Estimates from a network trained on simulations for known or invented materials (not simulated directly)

When Zr2Ni (101) on cubic CdSe (110) is calculated with ML-r2SCAN+rVV10 with HSE06 band edges (remark: this method failed a lab check), the n-type Schottky barrier is -0.26 eV.
When Pm-3m VIr3(110) on P63mc AlN(11-20) is calculated with ML-r2SCAN+rVV10 with HSE06 band edges (remark: this method failed a lab check), the n-type Schottky barrier is 3.03 eV.
When CoB (110) on GdGaO3 (110) is calculated with ML-r2SCAN+rVV10 with HSE06 band edges (remark: this method failed a lab check; 4f levels left out), the n-type Schottky barrier is 2.46 eV.
When MgAg (100) on MoSe2 (0001) is calculated with ML-r2SCAN+rVV10 with HSE06 band edges (remark: this method failed a lab check), the n-type Schottky barrier is 0.46 eV.
When NbP (101) on Mg2PN3 (100) is calculated with ML-r2SCAN+rVV10 with HSE06 band edges (remark: this method failed a lab check), the n-type Schottky barrier is 3.15 eV.
We ran ML-r2SCAN+rVV10 with HSE06 band edges on AuZn (110) on Ag2BaSnS4 (001) (remark: this method failed a lab check) and found that its n-type Schottky barrier is 0.84 eV.
We ran ML-r2SCAN+rVV10 with HSE06 band edges on Pm-3m NbIr3(111) on Pmmm KAuO2(001), fit 4 (remark: this method failed a lab check) and found that its n-type Schottky barrier is 2.13 eV.
We ran ML-r2SCAN+rVV10 with HSE06 band edges on VNi3 (101) on AgI (111)B (remark: this method failed a lab check) and found that its n-type Schottky barrier is 0.82 eV.
We ran ML-r2SCAN+rVV10 with HSE06 band edges on TiW (100) [bcc (100)] on GdNbO4 (010) (remark: this method failed a lab check; 4f levels left out) and found that its n-type Schottky barrier is 0.76 eV.
When Au (111) on SrMg2Sb2 (10-11) is calculated with ML-r2SCAN+rVV10 with HSE06 band edges (remark: this method failed a lab check), the n-type Schottky barrier is 0.79 eV.
When TiGe2 (010) on RbO (011), fit 2 is calculated with ML-r2SCAN+rVV10 with HSE06 band edges (remark: this method failed a lab check), the n-type Schottky barrier is 2.62 eV.
When tetragonal YSi2 (103) on CdTe (110) is calculated with ML-r2SCAN+rVV10 with HSE06 band edges (remark: this method failed a lab check), the n-type Schottky barrier is 0.32 eV.